Surrogate-model predictions

P6/mmm FeSn(10-10) on P63/mmc Li3As(10-10)
functional: ML-r2SCAN+rVV10
remark: this method failed a lab check: work of separation
work of separation per unit area: 0.9 J m-2

CsCl-type YAg (110) on a B2 PrCd (100) substrate
functional: ML-r2SCAN+rVV10
work of separation per unit area: 1.8 J m-2

perovskite Ti3AlN (100) on a monoclinic Ag2SiS3 (001) substrate
functional: ML-r2SCAN+rVV10
remark: this method failed a lab check: work of separation
work of separation per unit area: 1.6 J m-2

P63/mmc Zr(10-11) on Fm-3m Al(110)
functional: ML-r2SCAN+rVV10
work of separation per unit area: 3.2 J m-2

Mo (110) on top of NaTaO3 (010) (orthorhombic perovskite structure)
functional: ML-r2SCAN+rVV10
remark: this method failed a lab check: a work of adhesion's change between two substrates
interface separation energy: 0.9 J m-2

orthorhombic Cu2SnTe3 (010) on an orthorhombic LaLuO3 (100) substrate
functional: ML-r2SCAN+rVV10
remark: this method failed a lab check: work of separation
work of separation per unit area: 0.9 J m-2

P4/mbm YB4(100) on P-6m2 NbN(10-12)
functional: ML-r2SCAN+rVV10
work of separation per unit area: 2.8 J m-2

hexagonal HfB2 (11-20) on a rhombohedral Ag3AsSe3 (11-20) substrate
functional: ML-r2SCAN+rVV10
remark: this method failed a lab check: work of separation
work of separation per unit area: 2 J m-2

Be (0001) on top of HfGeO4 (112) (scheelite structure)
functional: ML-r2SCAN+rVV10
remark: this method failed a lab check: a work of adhesion's change between two substrates
interface separation energy: 1.8 J m-2

cubic Ar (100) on a monoclinic BiVO4 (010) substrate
functional: ML-r2SCAN+rVV10
work of separation per unit area: 0.2 J m-2

tetragonal TlInSe2 (100) on a rhombohedral CsICl2 (10-11) substrate
functional: ML-r2SCAN+rVV10
work of separation per unit area: 0.2 J m-2

hexagonal MnAs (10-10) on a cubic BeSe (110) substrate
functional: ML-r2SCAN+rVV10
remark: this method failed a lab check: work of separation
work of separation per unit area: 0.3 J m-2

β-Co (110) on an orthorhombic RuB2 (110) substrate
functional: ML-r2SCAN+rVV10
work of separation per unit area: 3.9 J m-2

orthorhombic Sr3Sn2O7 (100) on a cubic SrF2 (110) substrate
functional: ML-r2SCAN+rVV10
work of separation per unit area: 0.6 J m-2

Sc (0001) on top of TiAl-terminated Ti3AlC (001) (antiperovskite structure)
functional: ML-r2SCAN+rVV10
remark: this method has passed no lab check, and failed one on pairs that react
interface separation energy: 3 J m-2

antiperovskite Ti3AlC (110) on a full-Heusler Co2FeAl (110) substrate
functional: ML-r2SCAN+rVV10
work of separation per unit area: 4.6 J m-2

P6/mmm BaAg5(11-21) on P6/mmm YCu5(10-10)
functional: ML-r2SCAN+rVV10
work of separation per unit area: 1.9 J m-2

cubic TiW (110) [bcc (110)] on a cubic ZrOS (110) substrate
functional: ML-r2SCAN+rVV10
remark: this method failed a lab check: work of separation
work of separation per unit area: 2.6 J m-2

L12 ScRh3 (110) on a B3 BeTe (100) substrate
functional: ML-r2SCAN+rVV10
remark: this method failed a lab check: work of separation
work of separation per unit area: 2.8 J m-2

Fm-3m PbS(110) on F-43m GaAs(110)
functional: ML-r2SCAN+rVV10
work of separation per unit area: 0.9 J m-2

P4/mmm MnIr(101) on Pm-3m TiIr3(100)
functional: ML-r2SCAN+rVV10
work of separation per unit area: 5.2 J m-2

orthorhombic Pt2Ge3 (100) on a tetragonal ZnF2 (100) substrate
functional: ML-r2SCAN+rVV10
remark: this method failed a lab check: work of separation
work of separation per unit area: 0.6 J m-2

hexagonal NiSb (10-10) on a tetragonal CuAu (110) substrate
functional: ML-r2SCAN+rVV10
work of separation per unit area: 1.8 J m-2

tetragonal La2O2Te (102) on a tetragonal Sm2O2Te (102) substrate
functional: ML-r2SCAN+rVV10
work of separation per unit area: 1.5 J m-2

NaCl-type NdSb (100) on a hexagonal Ru2B3 (10-12) substrate
functional: ML-r2SCAN+rVV10
work of separation per unit area: 2.4 J m-2

Sb (0001) on top of LiF (001) (rock salt structure)
functional: ML-r2SCAN+rVV10
remark: this method failed a lab check: a work of adhesion's change between two substrates
interface separation energy: 0.2 J m-2

I4/mmm Pt2Si(112) on P63/mmc Li3P(10-10)
functional: ML-r2SCAN+rVV10
remark: this method failed a lab check: work of separation
work of separation per unit area: 1.8 J m-2

cubic SrN2O6 (110) on an orthorhombic BaB2Se6 (001) substrate
functional: ML-r2SCAN+rVV10
work of separation per unit area: 0.3 J m-2

cubic VN (100) on an anticotunnite Cs2S (100) substrate
functional: ML-r2SCAN+rVV10
remark: this method failed a lab check: work of separation
work of separation per unit area: 0.3 J m-2

hexagonal Co (0001) on a cubic Cu3Au (111) substrate
functional: ML-r2SCAN+rVV10
work of separation per unit area: 3.3 J m-2

hexagonal C (0001) on a rhombohedral B13C2 (0001) substrate
functional: ML-r2SCAN+rVV10
work of separation per unit area: 0.8 J m-2

TiSi2 (001) [Cmcm] on an orthorhombic SrSn (010) substrate
functional: ML-r2SCAN+rVV10
work of separation per unit area: 1 J m-2